ML estimates for real and hypothetical materials (not calculations).

We ran ML-r2SCAN+U shifted to the HSE06 gap on VMgBiO5 (space group #2) and found that its direct absorption at 589 nm is 0.0 per μm.
When FeCaC2 (space group #38) is calculated with ML-DFT-r2SCAN, the universal anisotropy index is 0.95.
When V10BaO17 (space group #15) is calculated with ML-r2SCAN+U, the elastic constant (C66) is 90.5 GPa.
When RuInRa2O6 (space group #225) is calculated with ML-r2SCAN shifted to the HSE06 gap, the onset of direct absorption at 10 per μm is 2.93 eV.
We ran ML-r2SCAN+U on TaCoRa3O7 (space group #173) and found that its distance to the next valence band of its spin is 0.008 eV.
We ran ML-r2SCAN+rVV10 on CaSr5Te6 (space group #12) (at 300 K) and found that its lattice thermal diffusivity is 6.1 mm²/s.
We ran ML-DFT-r2SCAN on V12RhSb3 (space group Pmmm) and found that its width of hyperbolic range is 0.000 eV.
We ran ML-r2SCAN+rVV10 on NpLa4BrN4 (space group #129) and found that its permittivity at 633 nm (ε2) is 3.6.
We ran ML-r2SCAN shifted to the HSE06 gap + SOC on PdKRbS2 (space group #44) and found that its efficiency of an ideal solar cell 0.5 μm thick by direct absorption is 6.9 %.
We ran ML-DFT-r2SCAN on Ta8Ti7LaC16 (space group #2) and found that its magnetic moment is 0.000 μB per atom.
We ran ML-DFT-r2SCAN on InCoRh2 (space group #139) and found that its formation energy with spin-orbit coupling is -0.20 eV/atom.
We ran ML-r2SCAN+U and HSE06 on NaFeSO4Cl (space group #15) and found that its strongest infrared line is 1112 cm-1.
We ran ML-DFT-r2SCAN on Hf7AgCa2 (space group #115) and found that its resistivity times mean free path along worst axis is 56 ×10⁻¹⁶ Ω m².
We ran ML-DD-RSH-CAM on a substitutional niobium impurity at the tungsten site in MnWS4 (space group #38) (remark: further charges may be stable) and found that its transition level below conduction band (0/-1) is 1.16 eV.
We ran ML-DFT-r2SCAN on Zn4Au3MnLa2 (space group #115) and found that its mean interband ε2 from 800 to 2500 nm is 45.2.
When RhIr2B2 (space group #139) is calculated with ML-DFT-r2SCAN, the longitudinal sound speed is 5.71 km/s.